Estimates for ideal, clean interfaces

At the ML-predicted r2SCAN+rVV10 level, orthorhombic CaZrO$_3$(010) covered by cubic VFeSb(100) shows a work of separation per unit area of 1.7 J/m².
At the ML-predicted r2SCAN+rVV10 level, hexagonal NbN(10$\bar{1}$1) covered by monoclinic ZrTe$_3$(10$\bar{1}$) shows a work of separation per unit area of 2.41 J/m².
According to ML-predicted r2SCAN+rVV10, hexagonal Cr$_2$AlC(0001) covered by cubic Li(100) has a work of separation per unit area of 2.19 J/m².
At the ML-predicted r2SCAN+rVV10 level, cubic RbI(100) covered by cubic Pt(111) (remark: this method failed a lab check: work of separation) shows a work of separation per unit area of 0.68 J/m².
According to ML-predicted r2SCAN+rVV10, orthorhombic Sr$_2$Nb$_2$O$_7$(010) covered by orthorhombic Bi$_2$S$_3$(100) has a work of separation per unit area of 0.43 J/m².
At the ML-predicted r2SCAN+rVV10 level, monoclinic Cu$_2$SiS$_3$(010) covered by cubic YB$_6$(110) (remark: this method failed a lab check: work of separation) shows a work of separation per unit area of 1.46 J/m².
According to ML-predicted r2SCAN+rVV10, trigonal CaCd$_2$Sb$_2$(10$\bar{1}$1) covered by cubic MgO(100) has a work of separation per unit area of 0.41 J/m².
According to ML-predicted r2SCAN+rVV10, tetragonal Pt$_2$Si(100) covered by tetragonal Ta$_2$Ni(101) has a work of separation per unit area of 4.59 J/m².
At the ML-predicted r2SCAN+rVV10 level, SiC(110) [F$\bar{4}$3m] covered by cubic K$_3$AuO(110) shows a work of separation per unit area of 1.83 J/m².
According to ML-predicted r2SCAN+rVV10, cubic Pd(110) covered by hexagonal AlB$_2$(10$\bar{1}$2) has a work of separation per unit area of 4.56 J/m².
According to ML-predicted r2SCAN+rVV10, F-43m InAs(111)A on F-43m AlSb(111)B has a work of separation per unit area of 2.13 J/m².
According to ML-predicted r2SCAN+rVV10, rhombohedral KLaO$_2$(10$\bar{1}$4) covered by cubic VH$_2$(111) (remark: this method failed a lab check: work of separation) has a work of separation per unit area of 0.61 J/m².